Formula	Space group	Case	Functional	Work function Φ [eV]
Hf3Rh4Si4	Immm	(310) surface	ML-r2SCAN meta-GGA	4.4
FeNiAs₄(111) surface	P2₁/c, monoclinic	-	ML-r2SCAN meta-GGA	4.9
Mn₂NiGa(331) surface	Fm-3m, cubic	-	ML-r2SCAN meta-GGA	4.2
Ca3Pd2Ga2	Pbcm	(011) surface	ML-r2SCAN meta-GGA	2.9
AuNd₂Ge₃(01-13) surface	P-3m1, trigonal	-	ML-r2SCAN meta-GGA	3.8
PrNi5Ag	P63/mmc	(0001) surface	ML-r2SCAN meta-GGA	3.8
Cu₄ZnC₂(10-11) surface	R-3m, rhombohedral	-	ML-r2SCAN meta-GGA	4.5
Hf₃CTe(001) surface	Cmcm, orthorhombic	-	ML-r2SCAN meta-GGA	3.6
PdPt₂Bi₄(112) surface	C2/m, monoclinic	-	ML-r2SCAN meta-GGA	4.3
ScPb3Se4	Cmmm	(130) surface	ML-r2SCAN+rVV10	3.8
Y₅Ir₂Sn(101) surface	I4/mcm, tetragonal	-	ML-r2SCAN+rVV10	3.1
Ca₁₂Mg₇Al₂Zn₂₁In₆(110) surface	Pmm2, orthorhombic	-	ML-r2SCAN meta-GGA	3.4
Y2FeC	Immm	(112) surface	ML-DFT-LDA	3.4
CoNi₂Cu₂(001) surface	P4/nmm, tetragonal	-	ML-r2SCAN meta-GGA	4.6
NaAgAu₂(101) surface	P4/mmm, tetragonal	-	ML-r2SCAN meta-GGA	3.6
V₃Fe(114) surface	Immm, orthorhombic	-	ML-r2SCAN meta-GGA	4.0
ScTi₈B₁₈(20-21) surface	P6/mmm, hexagonal	-	ML-r2SCAN meta-GGA	4.3
LaTi₁₂Cu₆Mo₃(102) surface	P4/mmm, tetragonal	-	ML-r2SCAN meta-GGA	3.8
Hf₂Ti₃Si₄(010) surface	Pnma, orthorhombic	-	ML-r2SCAN meta-GGA	5.0
Mg2V3O2N3	I4/mmm	(110) surface	ML-r2SCAN meta-GGA	2.9
V₁₅Fe₁₀Si₁₅C(21-32) surface	P6₃/mcm, hexagonal	-	ML-r2SCAN meta-GGA	4.4
ZrTaNb(103) surface	Imma, orthorhombic	-	ML-r2SCAN meta-GGA	3.7
ScCo₂GeC(011) surface	Cmcm, orthorhombic	-	ML-r2SCAN meta-GGA	3.8
YIn4Pd2Au6	C2/m	(100) surface	ML-r2SCAN meta-GGA	4.4